Estimated by a model fitted to DFT

compound  case  functional  binding energy (positive if they attract) (Fe_Zr(+1) + Hf_Zr(0) → Fe_Zr–Hf_Zr(+1)) [eV]
m-ZrO2  Hf on the Zr sublattice with Fe occupying one Zr site as its nearest neighbour  estimated HSE06  0.01